Learned estimates of DFT results:

With ML-r²SCAN, we obtain for tetragonal Zr$_{4}$Au$_{5}$Ru (#83) a CIELAB lightness of 77. Calculations on orthorhombic Y$_{4}$Rh$_{3}$Si (#25) with ML-r²SCAN yield a CIELAB lightness of 80. With ML-r²SCAN, we obtain for cubic TiFeIrIn (#216) a CIELAB lightness of 74. With ML-r²SCAN, we obtain for monoclinic Nb$_{4}$Cr$_{3}$Mo$_{4}$ (#12) a CIELAB lightness of 83. With ML-r2SCAN+rVV10, we obtain for tetragonal Ca$_{3}$BiSb$_{2}$ (#99) a CIELAB lightness of 66. With ML-r²SCAN, we obtain for orthorhombic PdCu$_{2}$Pt (#59) a CIELAB lightness of 83. Calculations on orthorhombic Mg$_{5}$VMo$_{6}$ (#71) with ML-r²SCAN yield a CIELAB lightness of 81. Calculations on Zr2Ru5InSi2 (P4/mbm) with ML-r²SCAN yield a CIELAB lightness of 77. With ML-r²SCAN, we obtain for monoclinic O$_{3}$Mg$_{4}$In$_{7}$ (#12) a CIELAB lightness of 86. Calculations on Cu5RuGa2 (Pbam) with ML-r²SCAN yield a CIELAB lightness of 81. With ML-r²SCAN, we obtain for trigonal Ca$_{3}$Ru$_{3}$Ga (#164) a CIELAB lightness of 77. With ML-r2SCAN+rVV10, we obtain for CoLa2SnO (P4/mmm) a CIELAB lightness of 72. With ML-r²SCAN, we obtain for hexagonal Gd$_{3}$In$_{10}$Pd$_{9}$Rh$_{3}$ (#189) a CIELAB lightness of 78. With ML-r²SCAN, we obtain for Zr6CN (P-31c) a CIELAB lightness of 76. With ML-r²SCAN, we obtain for orthorhombic LaPtSn$_{6}$ (#65) a CIELAB lightness of 86. Calculations on orthorhombic Nb$_{8}$Al$_{3}$Cu$_{8}$C$_{3}$ (#59) with ML-r²SCAN yield a CIELAB lightness of 79. With ML-r²SCAN, we obtain for tetragonal Mg$_{4}$Be$_{10}$AgRh$_{4}$Au (#82) a CIELAB lightness of 78. With ML-r2SCAN+rVV10, we obtain for hexagonal Ca$_{6}$IrS$_{2}$ (#189) a CIELAB lightness of 69. With ML-r²SCAN, we obtain for RbAu2 (P63/mmc) a CIELAB lightness of 66. Calculations on tetragonal Rh$_{4}$Pt$_{5}$Ag (#123) with ML-r²SCAN yield a CIELAB lightness of 90. With ML-r²SCAN, we obtain for hexagonal Sc$_{6}$As$_{2}$Se$_{3}$Te (#189) a CIELAB lightness of 56. With ML-r²SCAN, we obtain for VAgPd (Cmc21) a CIELAB lightness of 81. With ML-r²SCAN, we obtain for hexagonal Zr$_{5}$Al$_{3}$P (#193) a CIELAB lightness of 77. Calculations on monoclinic Y$_{6}$SiO$_{5}$ (#12) with ML-r²SCAN yield a CIELAB lightness of 71. With ML-r²SCAN, we obtain for HfAl2ZnGa (I-4m2) a CIELAB lightness of 80. With ML-r2SCAN+rVV10, we obtain for rhombohedral BiMnS$_{2}$ (#166) a CIELAB lightness of 73. Calculations on BaNiSb2PdPt (Pm) with ML-r²SCAN yield a CIELAB lightness of 72. With ML-r²SCAN, we obtain for YbPd2 (Fd-3m) a CIELAB lightness of 80. Calculations on tetragonal Zn$_{4}$Mo$_{2}$Ru$_{7}$RhAu$_{2}$ (#123) with ML-r²SCAN yield a CIELAB lightness of 85. Calculations on BaAgGa6 (P4/mmm) with ML-r²SCAN yield a CIELAB lightness of 81. With ML-r²SCAN, we obtain for CoAg3Zn4 (I4/mmm) a CIELAB lightness of 84. With ML-r²SCAN, we obtain for monoclinic La$_{6}$PtAu$_{2}$N (#14) a CIELAB lightness of 78.